CoHoTeO6 in P42nm
functional: ML-r2SCAN+U shifted to the HSE06 gap
Abbe number: 20.4

monoclinic ZnCd3(SeO3)4 in No. 8
functional: ML-r2SCAN shifted to the HSE06 gap
Abbe number: 33.4

K2MoO2Se2 in P21
functional: ML-r2SCAN+rVV10 shifted to the HSE06 gap
Abbe number: 7.2

triclinic AgLa2VO6 in No. 2
functional: ML-r2SCAN shifted to the HSE06 gap
Abbe number: 22.4

monoclinic CaBe2Se3 in No. 9
functional: ML-r2SCAN shifted to the HSE06 gap
Abbe number: 17.0

C14H24Cl2Y4O10 in P-1
functional: ML-r2SCAN+rVV10 shifted to the HSE06 gap
Abbe number: 50.0

S3H2CuN7 in P21/c
functional: ML-r2SCAN+rVV10 shifted to the HSE06 gap
Abbe number: 23.1

monoclinic HCa2IO6 in No. 14
functional: ML-r2SCAN shifted to the HSE06 gap
Abbe number: 50.8